# Surrogate-model predictions

Sc2CrAl3 (R-3m) was studied in ML-r2SCAN, quasi-harmonic to first order, where its average linear CTE at 300 K (r2SCAN) equals 11.2 10⁻⁶/K. Within ML-r2SCAN+rVV10, a (20-1) slab of C<sub>16</sub>H<sub>36</sub>Na<sub>2</sub>N<sub>4</sub>O<sub>5</sub> (C2) (from the bulk band edges) is found to have an ionization potential (IP) of 4.89 eV. KCuMoS<sub>4</sub> (P-3) was studied in ML-HSE, where its ε<sub>inf</sub> equals 5.17. Within ML-r2SCAN+U, Sc3TiO6 (P1) is found to have an estimated electronic band gap of 1.55 eV. Within ML-r2SCAN+rVV10, a neutral tellurium vacancy defect (Vac<sub>Te</sub>) in PtIrTe<sub>3</sub> (R-3m) (in the tellurium-rich limit) is found to have a defect formation enthalpy ΔH<sub>f</sub> of 2.23 eV. Within ML-r²SCAN, Sr3Fe on amorphous HfO2 with 4.5 O/nm² between them (remark: a learned potential made the glass; this method failed a lab check) is found to have a gate electrode EWF of 3.29 eV. Within ML-r2SCAN+rVV10, the (103) surface of Ca3Ta2O8 (I41/a) is found to have an ionization potential (IP) of 5.69 eV. Within ML-r²SCAN, Mn and Co on each other's sites in HfMnCo (Pnma) (charge: 0) is found to have a swap energy ΔE<sub>swap</sub> for two nearby atoms of 0.71 eV.